A fitted model's guesses for materials that may not exist (not calculations).

With ML-r2SCAN+rVV10 with HSE06 band edges, we obtain for the TiN(110)/ZrSe$_3$ monolayer contact (remark: this method failed a lab check) an n-type SBH of 0.3 eV.
Calculations on KLi2AsS4 [I-42m] with ML-r²SCAN yield an average linear thermal expansivity at T = 300 K of 26 10⁻⁶/K.
Calculations on the PbHfO$_3$/CaTi$_{0.5}$Hf$_{0.5}$O$_3$ interface, pseudomorphic on SrTiO$_3$(001) with an ML model of a dielectric-dependent hybrid+SOC (remark: this method failed a lab check) yield a ΔE$_v$ (first layer relative to the second layer) of 1.1 eV.
Calculations on a-Si$_{20.1}$La$_{13.2}$Sr$_{3.3}$O$_{63.4}$ with ML-r²SCAN (remark: a learned potential made the glass) yield a ΔE$_{form}$ of -3.3 eV atom⁻¹.
With ML-r2SCAN+U, we obtain for Ir1 O28 Si8 Ti7 [P1, #1] a bulk modulus of 162 GPa.
Calculations on the Ga$_{0.125}$Al$_{0.875}$Sb/Ga$_{0.4375}$Al$_{0.5625}$Sb interface, pseudomorphic on Al$_{0.875}$Ga$_{0.125}$Sb(001) with ML-HSE06+SOC (remark: this method failed a lab check) yield a ΔE$_v$ (first layer relative to the second layer) of -0.2 eV.
With ML-HSE06+SOC, we obtain for the Al$_{0.125}$Ga$_{0.875}$As$_{0.625}$Sb$_{0.375}$/In$_{0.9375}$Al$_{0.0625}$As$_{0.75}$Sb$_{0.25}$ interface, pseudomorphic on In$_{0.6875}$Ga$_{0.3125}$As(001) (remark: this method failed a lab check) a ΔE$_v$ (first layer relative to the second layer) of 0.0 eV.
Calculations on the Sn(101)/PtTe$_2$ monolayer contact with ML-r2SCAN+rVV10 with HSE06 band edges (remark: this method failed a lab check) yield an n-type SBH of 0.7 eV.
With ML-vdW-DF3-opt2, we obtain for the (100) surface of Ta2Te [I4132] an electron work function of 4.0 eV.
Calculations on FeGaSb [P4/nmm] with ML-r²SCAN yield a ΔE$_f$ of 0.1 eV atom⁻¹.
Calculations on a (001)-oriented surface of rubidium lead titanium oxide Rb$_{16}$PbTi$_{15}$O$_{40}$ [Cm, #8] with ML-r2SCAN+U yield a specific surface energy of 0.4 J m-2.
Calculations on Pt$_3$Ir$_8$ intermetallic [C2/m, #12] with ML-r²SCAN yield a ρ(300 K) of 13 μΩ·cm.
Calculations on Al6 As12 Ge2 Mg3 Sn1 [I4/mmm, #139] with ML-r2SCAN+rVV10 yield a predicted band-gap energy of 0.6 eV.
Calculations on a film of TiPt$_8$ on GaN(000$\bar{1}$) with ML-r²SCAN yield a specific interfacial energy of 0.7 J m-2.
Calculations on O vacancy migration in antimony(III) oxide [P2$_1$/m, #11] (ion charge: -2, path: the easiest) with ML-HSE06 on a learned potential's paths yield a migration barrier E$_m$ of 0.6 eV.
With ML-r²SCAN, we obtain for a film of Ti$_2$AlC on ZnSe(001) a specific interfacial energy of -0.7 J m-2.
Calculations on Y2Cu16Co [R3m] with ML-r²SCAN yield a ΔE$_f$ of -0.1 eV atom⁻¹.
With ML-r²SCAN, we obtain for TlGd(SO4)2 [P-3m1] an effective mass of a hole (m*$_h$) of 6 m_0.
Calculations on a-Te$_{18.9}$Nb$_{10.7}$Ti$_{1.9}$O$_{68.5}$ with ML-r2SCAN+rVV10 (remark: a learned potential made the glass) yield a per-atom formation energy of -1.9 eV atom⁻¹.
With ML-HSE, we obtain for Bi1 La2 O18 Sc3 Y6 [Cmcm, #63] a predicted band-gap energy of 4.2 eV.
Calculations on In migration by the interstitial mechanism in In2NAs [P-4m2] (path: the easiest) with ML-r2SCAN+rVV10 on a learned potential's paths yield a migration barrier E$_m$ of 0.7 eV.
Calculations on Sc3Si5 on GaN(000-1) with ML-r2SCAN with HSE06 band edges (remark: this method failed a lab check) yield an n-type SBH of 0.1 eV.
With ML-r2SCAN with HSE06 band edges, we obtain for the Cl$_{F}$ defect in barium zinc fluoride [Cmc2$_1$, #36] (growth conditions giving the lowest defect formation energy) (remark: further charges may be stable) a formation energy ΔE$_f$ with the Fermi level at the center of the bandgap of 0.9 eV.
Calculations on Be3Ge3N4 [P1] with ML-r²SCAN yield a ΔE$_f$ of -0.7 eV atom⁻¹.